Estimated by a model fitted to DFT

{"formula": "monoclinic HfO2", "sg": "P21/c", "case": "Mg on Hf's site next to Te on O's site", "xc": "ML-HSE06", "binding energy (> 0 is attractive) for Mg_Hf^{0} + Te_O^{+6} -> (Mg_Hf–Te_O)^{+6} [eV]": 3.78}
{"formula": "gallium(III) nitride (GaN)", "case": "Fe atom occupying a Ga lattice site complexed with a Na atom occupying a Ga lattice site (Fe_Ga–Na_Ga)", "xc": "ML-estimated HSE06", "binding energy (> 0 is attractive) for neutral defects [eV]": 0.4}